Formula & Symmetry & Method & Estimated electronic band gap [eV] \\
\hline
GeO (germanium monoxide) & P2$_{1}$3 & ML-DD-r²SCANH with spin-orbit coupling & 3.56 \\
Cs$_{2}$OsO$_{2}$I$_{4}$ & I4/mmm & ML-HSE06 & 2.31 \\